crystal & symmetry & functional & predicted bandgap energy [eV] \\
\hline
MgCoGa$_5$ & #123 & ML-r²SCAN & 0.0 \\
SrGa$_4$Ag$_5$ & #123 & ML-r²SCAN & 0.0 \\